Estimates, from a fitted model

For each compound: ML-estimated bandgap [eV]; ML-estimated Debye temperature Θ_D [K]; ML-estimated thermal conductivity [W/mK]
P2$_{1}$/c CoBi$_{0.96}$Tb$_{0.04}$PO$_{5}$ is 3.27, 380, 2.09
YbIn$_{2}$AgTe$_{2}$As$_{2}$ is 0.40, 170, 1.23
magnesium molybdenum oxide (Mg$_{5}$MoO$_{8}$) is 3.47, 640, 4.33
rubidium cesium lutetium telluride (Rb$_{0.95}$Cs$_{0.05}$Lu$_{7}$Te$_{11}$) (Cmce) is 1.05, 160, 1.12
Sr(CaN)$_{2}$ is 2.37, 380, 3.49
rubidium selenide (RbSe) is 1.89, 150, 0.84
Ba$_{2}$Te$_{4}$Ti is 0.57, 150, 0.57
RuP3 is 0.75, 570, 22.5
neodymium hafnium telluride (Nd$_{2}$HfTe$_{5}$) is 0.30, 200, 0.89
SmOF (samarium oxide fluoride) is 6.10, 390, 4.87
zinc selenide (Zn$_{9}$Se$_{8}$) is 2.69, 280, 15.8
Sr$_{3}$Tm$_{2}$B$_{4}$O$_{12}$ is 6.26, 440, 2.27
Cs$_{3}$Nb$_{2}$SbSe$_{11}$ is 1.39, 140, 0.51
Zn$_{4}$GeTe$_{6}$ is 1.12, 210, 2.16
europium iridium lead oxide (EuIr$_{2}$PbO$_{6}$) is 0.61, 320, 4.11
Fe0.95Al0.05Mn1.9O4 is 1.69, 490, 5.1
Pbca CoSbO is 0.71, 420, 6.2
NaAlGe$_{3}$Se$_{8}$ is 2.43, 200, 0.71
Li$_{5}$O$_{14}$S$_{5}$Tl$_{3}$ is 4.48, 250, 1.29
aluminum thallium sulfide (AlTlS$_{2}$) is 2.74, 200, 1.05
Eu$_{0.25}$Gd$_{0.75}$O$_{0.7}$H$_{1.6}$ is 1.62, 360, 3.16
CoInS is 0.48, 330, 4.90
beryllium copper tin telluride (BeCu$_{2}$SnTe$_{4}$) is 0.85, 240, 3.73
Re$_{0.75}$Si$_{0.25}$Cl$_{4}$ is 1.75, 150, 1.22
NaTa$_{3}$(SeO$_{6}$)$_{2}$ is 4.11, 330, 1.92
B$_{0.5}$C$_{0.5}$ is 2.35, 1300, 91
Ba$_{0.04}$Te$_{0.6}$Pb$_{0.96}$Se$_{0.35}$S$_{0.05}$ is 0.34, 170, 0.93
Na2In2SiSe6 is 2.64, 180, 0.94
Y$_{2}$Fe$_{2}$S$_{4.75}$Se$_{0.25}$ is 0.99, 310, 1.71
strontium magnesium phosphide (SrMg$_{2}$P$_{2}$) is 2.09, 420, 6.9
sodium lanthanum magnesium sulfide (Na$_{2}$LaMgS$_{4}$) is 3.39, 310, 1.82
Ba$_{4}$Mn$_{3}$S$_{9}$Cl$_{2}$ is 1.66, 230, 1.07